rhombohedral YTiCu$_{3}$Mo (R32)
functional: ML-BEEF-vdW
density: 7.38 g/cm³

cubic potassium bromide (Fm$\bar{3}$m)
functional: ML-r²SCAN+rVV10 and r²SCAN
mean longitudinal polar phonon: 20.6 meV

P$\bar{6}$m2 ZrTe (10$\bar{1}$1) on top of F$\bar{4}$3m BN (100), fit 2
functional: ML-r²SCAN+rVV10 with HSE06 band edges
remark: this method failed a lab check
hole barrier: 2.89 eV

monoclinic Nb$_{2}$RuIrAu$_{2}$ (P2/m)
functional: ML-r²SCAN
absorption of a small sphere in water (700 to 1350 nm): 3.59 μm²/μm³

HfTa2AlC (Pm-3m)
functional: ML-r²SCAN
net moment: 0.000 μB per atom

monoclinic GeZrO$_{4}$ (P2$_{1}$), (10$\bar{1}$)-oriented surface, from the bulk band edges
functional: ML-r²SCAN
electron affinity: 3.17 eV

hexagonal V$_{3}$CuSbPdS$_{8}$ (P6$_{3}$22)
functional: ML-r²SCAN
elastic constant (C33): 111 GPa

Sm3AlS6 (Cmc21)
functional: ML-BEEF-vdW
density: 4.72 g/cm³

rhombohedral CsNa$_{2}$LaF$_{6}$ (R3)
functional: ML-r²SCAN
r2SCAN gap without the coupling: 7.20 eV

trigonal Y$_{2}$Ga$_{6}$P$_{9}$O$_{29}$F$_{11}$ (P3)
functional: ML-HSE
refractive index: 1.558

tetragonal LaSrAgMo (P4/nmm)
functional: ML-r²SCAN
interband ε2 (1 eV): 33.0

monoclinic SrPdWO$_{6}$ (P2$_{1}$)
functional: ML-r²SCAN
electron Frohlich coupling: 2.63

SrTiSiO5 (P21/c)
functional: ML-r²SCAN
volume: 12.2 Å³ per atom

Ge5Au6In (P2/m)
functional: ML-r²SCAN
interband ε2 (5 eV): 4.34

triclinic C$_{6}$H$_{12}$MnF$_{8}$O$_{8}$ (P$\bar{1}$)
functional: ML-r²SCAN+rVV10
estimated least direct gap slope with log volume: 1.47 eV

SrMgO2 (Pna21)
functional: ML-r²SCAN
size of hydrostatic d: 4.36 pC/N

monoclinic Ba$_{15}$Zn$_{12}$Mo$_{2}$Pd$_{3}$Au$_{6}$ (Cm)
functional: ML-r²SCAN
estimated band gap with spin-orbit coupling: 0.00 eV

cubic strontium hexafluorotitanate (Fm$\bar{3}$m)
functional: ML-r²SCAN
highest longitudinal phonon frequency at gamma: 696 cm-1

triclinic ZrTe$_{6}$Br$_{2}$ (P$\bar{1}$)
functional: ML-r²SCAN and r²SCAN+rVV10
ionic permittivity: 14.4

triclinic Sn$_{5}$O$_{9}$ (P1)
functional: ML-HSE
electronic polarisability: 24.2 Å³ per formula unit

Hf2ZnFe4Ni8Sn3 (Cmcm)
functional: ML-r²SCAN
sunlight absorbed by an opaque piece: 41.4 %

orthorhombic CaZn$_{3}$Sn$_{2}$Pb$_{3}$Cl$_{6}$F$_{12}$ (Imm2)
functional: ML-r²SCAN+U
hole mass (along c): 3.0 m_e

tetragonal LiRbPdF$_{6}$ (P4$_{2}$nm)
functional: ML-r²SCAN+U shifted to the HSE06 gap
refractive index at 589 nm (across c): 1.65

Cd2MnSe4 (Imma)
functional: ML-r²SCAN
interband ε2 (5 eV): 6.79

LaRu2Sn2 (I4/mmm), (103) surface
functional: ML-r²SCAN
tensile surface stress averaged over directions: 0.69 N/m

NiSnSb (P2/m)
functional: ML-r²SCAN
colour CIELAB (L*): 81.7

SrAu6In (R-3m)
functional: ML-r²SCAN
interband ε2 (0.75 eV): 51

monoclinic CoMn(BO$_{4}$)$_{2}$ (P2$_{1}$/m)
functional: ML-r²SCAN+U shifted to the HSE06 gap
estimated onset above band gap: 0.103 eV

orthorhombic RuPtO$_{4}$ (Cmmm)
functional: ML-r²SCAN
Curie Weiss temperature: -278 K

orthorhombic Sr$_{2}$BiGaSe$_{5}$ (Cmc2$_{1}$)
functional: ML-r²SCAN+rVV10 and r²SCAN
electron Frohlich coupling: 1.15

monoclinic HgBiGaSe$_{2}$S$_{2}$ (C2), calculated at 300 K
functional: ML-r²SCAN
tunnelling percent of conductivity: 15.4

HfPd2Au3 (C2/m)
functional: ML-r²SCAN
cohesive energy: 4.65 eV/atom